Machine-learning estimates, not calculations

- Re(0001)/Pd-ended PdCoO₂(0001) interface: estimated r²SCAN+rVV10 (remark: this method has passed no lab check, and failed one on pairs that react) W_sep 5.58 J/m^2